Machine-learning estimates, not calculations

* ScNiSb(100) with a TbHg(100) overlayer: estimated r2SCAN+rVV10 (remark: this method failed a lab check: work of separation) work of separation 2.32 J m-2